Estimates for ideal, clean interfaces

Formula & Functional & Remark & Work of separation [J/m²] \\
\hline
hexagonal MgB$_{2}$(0001) grown on cubic Cu$_{3}$Au(111) & ML-r2SCAN+rVV10 & - & 3.5 \\
fcc Cu(111) grown on tetragonal CoGa$_{3}$(111) & ML-r2SCAN+rVV10 & - & 2.5 \\
tetragonal TaO$_{2}$(110) grown on face-centered cubic Al(100) & ML-r2SCAN+rVV10 & - & 1.8 \\
cubic ScPt$_{3}$(100) grown on A15 Cr$_{3}$Si(100) & ML-r2SCAN+rVV10 & - & 4.5 \\
orthorhombic ZrGe$_{2}$(021) grown on rhombohedral InGaZnO$_{4}$(11$\bar{2}$0) & ML-r2SCAN+rVV10 & this method failed a lab check: work of separation & 1.1 \\
Na(110) deposited on GeO$_{2}$(100) (rutile type) & ML-r2SCAN+rVV10 & this method failed a lab check: a work of adhesion's change between two substrates & 1.4 \\
cubic Co$_{2}$MnSi(110) grown on tetragonal TiAl$_{3}$(112) & ML-r2SCAN+rVV10 & - & 3.8 \\
CrSi2-type NbGe$_{2}$(10$\bar{1}$0) grown on orthorhombic ScAlN$_{2}$(110) [wurtzite (10-10)] & ML-r2SCAN+rVV10 & this method failed a lab check: work of separation & 2.6 \\